These notes report only estimates from a machine-learned model of what the named methods would give, not calculations or measurements. Some random noise has been added.

Question: For a defect pair of a Ce vacancy defect and vanadium at an interstitial site in ceria (CeO2) (Fm-3m), what is the binding energy (positive if they attract) (between neutral defects) in ML-predicted HSE06? Answer: 7.06 eV.
Our ML-predicted HSE06 estimate of the binding energy (positive if they attract) (between neutral defects) for a pair made of a bismuth atom occupying an arsenic lattice site and a fluorine atom occupying an arsenic lattice site (Bi_As–F_As) in AlAs is about 0.50 eV.
Based on ML-predicted r²SCAN, the segregation energy (best interface site versus semiconductor bulk, negative values favour pile-up) for substitutional S on the Si site at the junction of Lu$_5$Si$_3$ and Si(100) (remark: an idealized interface) is estimated at about -3.3 eV.
The entry for a monovacancy with one C substituted in its first shell in diamond cubic Si (Fd-3m) after capturing one Na atom in an interstitial position records the ML-predicted HSE06 interstitial binding energy (relative to the existing neutral cluster and a distant neutral interstitial, positive if bound) as 3.57 eV.
According to ML-predicted HSE06, the complex binding energy for neutral defects (> 0 is attractive) for the (Pt_i–Sc_Al) defect complex in rhombohedral perovskite lanthanum aluminium oxide equals 0.9 eV.
Applied to a gold interstitial paired with silicon at the oxygen position in α-SnO, ML-predicted HSE06 gives the complex binding energy (neutral defects, positive means attraction) as 0.5 eV.
The best-site segregation energy for B on the Si sublattice placed at the RhSi-on-Si(110) interface (remark: an idealized interface), according to ML-predicted r²SCAN, is about -0.5 eV.
When Mg at a site normally held by Ge sitting between the NbIr$_3$ film and the Ge(110) surface (remark: an idealized interface) is treated with ML-predicted r²SCAN, the segregation energy (final minus initial energy as the dopant leaves the semiconductor interior for the best interface site) is -2.16 eV.
If ML-predicted HSE06 is used for a vacancy–Mo defect pair (Vac(Si)–Mo(i)) in elemental silicon, the resulting pair binding energy for neutral pair from neutral constituents (positive if bound) is 3.15 eV.
Result for the S_i defect at an interface site in the La/Ge(100) stack (remark: an idealized interface), ML-predicted r²SCAN level, segregation energy (best interface site versus semiconductor bulk, negative values favour pile-up): -4.6 eV.
For a system consisting of substitutional Ge on the Si site at the buried interface of TiIr-covered Si(100) (remark: an idealized interface), the ML-predicted r²SCAN interface segregation energy (lowest-energy interface site minus semiconductor bulk site) is about -0.02 eV.
This section concerns a single Be atom replacing Si at the plane of contact between PdGe and Si(111) (remark: an idealized interface), whose interfacial dopant segregation energy in ML-predicted r²SCAN is -1.8 eV.
ML-predicted r²SCAN | an interface between PdSi and SiGe(110) containing an interstitial F atom (remark: an idealized interface) | segregation energy (dopant energy at the best interface site minus that inside the semiconductor) | -1.2 eV
The predicted interfacial work of separation for a layer of Au(111) on a substrate of RuO$_2$(100) with a sheet density of 6.2e14 Cr atoms per cm² sandwiched between them (remark: not checked against measurements), using ML-predicted r²SCAN, is about 0.9 J/m^2.
This section concerns one Hf atom in an interstitial position added to the N4V complex in diamond cubic Si (Fd-3m) (remark: all defects neutral), whose binding energy of the added interstitial in ML-predicted HSE06 is about 1.18 eV.
